non-crystalline 82.4SiO2–17.6Nb2O5 (mol%); ML-r²SCAN with HSE06's shift (remark: a learned potential made the glass; this method failed a lab check); predicted Eg (Tauc): 4.84 eV
non-crystalline 51.7Ga2O3–17.8P2O5–30.5ZrO2 (mol%); ML-r²SCAN with HSE06's shift (remark: a learned potential made the glass; this method failed a lab check); predicted Eg (Tauc): 5.01 eV
non-crystalline 75.3HfO2–7.9Sc2O3–12.4SiO2–4.5La2O3 (mol%); ML-r²SCAN with HSE06's shift (remark: a learned potential made the glass; this method failed a lab check); predicted Eg (Tauc): 5.61 eV
non-crystalline 61ZrO2–30HfO2–9GeO2 (mol%); ML-r²SCAN with HSE06's shift (remark: a learned potential made the glass; this method failed a lab check); predicted Eg (Tauc): 5.16 eV
non-crystalline 52.7La2O3–47.3ZnO (mol%); ML-r²SCAN with HSE06's shift (remark: a learned potential made the glass; this method failed a lab check); predicted Eg (Tauc): 4.32 eV
amorphous Zn47B30Co23 oxide; ML-r²SCAN with HSE06's shift (remark: a learned potential made the glass; this method failed a lab check); predicted Eg (Tauc): 3.84 eV
non-crystalline 31.9Y2O3–43.5HfO2–13Lu2O3–11.6SiO2 (mol%); ML-r²SCAN with HSE06's shift (remark: a learned potential made the glass; this method failed a lab check); predicted Eg (Tauc): 5.52 eV
amorphous As11Sn7Te35Se47; ML-r²SCAN with HSE06's shift (remark: a learned potential made the glass; this method failed a lab check); predicted Eg (Tauc): 0.87 eV
non-crystalline 29.9B2O3–48.1BaO–22.1GeO2 (mol%); ML-r²SCAN with HSE06's shift (remark: a learned potential made the glass; this method failed a lab check); predicted Eg (Tauc): 5.58 eV
non-crystalline 93HfO2–7SnO2 (mol%); ML-r²SCAN with HSE06's shift (remark: a learned potential made the glass; this method failed a lab check); predicted Eg (Tauc): 5.05 eV
non-crystalline 62.6Sc2O3–37.4HfO2 (mol%); ML-r²SCAN with HSE06's shift (remark: a learned potential made the glass; this method failed a lab check); predicted Eg (Tauc): 5.41 eV
non-crystalline Ge27Fe15Se58; ML-r²SCAN with HSE06's shift (remark: a learned potential made the glass; this method failed a lab check); predicted Eg (Tauc): 1.53 eV
amorphous Hf68Ti18Si7Ni7 oxide; ML-r²SCAN with HSE06's shift (remark: a learned potential made the glass; this method failed a lab check); predicted Eg (Tauc): 4.31 eV
amorphous Mg oxynitride with 22% N; ML-r²SCAN with HSE06's shift (remark: a learned potential made the glass; this method failed a lab check); predicted Eg (Tauc): 2.84 eV
non-crystalline As34Sb31S35; ML-r²SCAN with HSE06's shift (remark: a learned potential made the glass; this method failed a lab check); predicted Eg (Tauc): 0.93 eV
non-crystalline 70.1TiO2–19.5La2O3–10.4Nb2O5 (mol%); ML-r²SCAN with HSE06's shift (remark: a learned potential made the glass; this method failed a lab check); predicted Eg (Tauc): 4.30 eV
amorphous Si63Ga37 oxide; ML-r²SCAN with HSE06's shift (remark: a learned potential made the glass; this method failed a lab check); predicted Eg (Tauc): 4.86 eV
non-crystalline Ge12Se81S7; ML-r²SCAN with HSE06's shift (remark: a learned potential made the glass; this method failed a lab check); predicted Eg (Tauc): 1.64 eV
non-crystalline 82.4SiO2–9.4Al2O3–8.2Y2O3 (mol%); ML-r²SCAN with HSE06's shift (remark: a learned potential made the glass; this method failed a lab check); predicted Eg (Tauc): 6.65 eV
amorphous Al44Si38Y18 oxynitride with 30% N; ML-r²SCAN with HSE06's shift (remark: a learned potential made the glass; this method failed a lab check); predicted Eg (Tauc): 4.95 eV
non-crystalline 56GeO2–23SiO2–11BaO–10MgO (mol%); ML-r²SCAN with HSE06's shift (remark: a learned potential made the glass; this method failed a lab check); predicted Eg (Tauc): 4.81 eV
amorphous Si53Hf36Ti11 oxide; ML-r²SCAN with HSE06's shift (remark: a learned potential made the glass; this method failed a lab check); predicted Eg (Tauc): 4.55 eV
amorphous Zn49Si25Mo15Ge11 oxide; ML-r²SCAN with HSE06's shift (remark: a learned potential made the glass; this method failed a lab check); predicted Eg (Tauc): 4.09 eV
non-crystalline Ge19Se71Te10; ML-r²SCAN with HSE06's shift (remark: a learned potential made the glass; this method failed a lab check); predicted Eg (Tauc): 1.48 eV
non-crystalline S21Se79; ML-r²SCAN with HSE06's shift (remark: a learned potential made the glass; this method failed a lab check); predicted Eg (Tauc): 1.61 eV
non-crystalline 93HfO2–7B2O3 (mol%); ML-r²SCAN with HSE06's shift (remark: a learned potential made the glass; this method failed a lab check); predicted Eg (Tauc): 5.53 eV
non-crystalline 71.8SiO2–22.4Al2O3–5.8B2O3 (mol%); ML-r²SCAN with HSE06's shift (remark: a learned potential made the glass; this method failed a lab check); predicted Eg (Tauc): 6.65 eV
amorphous S70Sr30 oxide; ML-r²SCAN with HSE06's shift (remark: a learned potential made the glass; this method failed a lab check); predicted Eg (Tauc): 6.73 eV
amorphous Y18Sb21Se61; ML-r²SCAN with HSE06's shift (remark: a learned potential made the glass; this method failed a lab check); predicted Eg (Tauc): 1.70 eV
non-crystalline Sn23Sb8Te69; ML-r²SCAN with HSE06's shift (remark: a learned potential made the glass; this method failed a lab check); predicted Eg (Tauc): 0.31 eV
amorphous La64Al26Sr10 oxynitride with 27% N; ML-r²SCAN with HSE06's shift (remark: a learned potential made the glass; this method failed a lab check); predicted Eg (Tauc): 3.26 eV
non-crystalline Si0.57Ti0.38Y0.05O0.79N0.79; ML-r²SCAN with HSE06's shift (remark: a learned potential made the glass; this method failed a lab check); predicted Eg (Tauc): 3.37 eV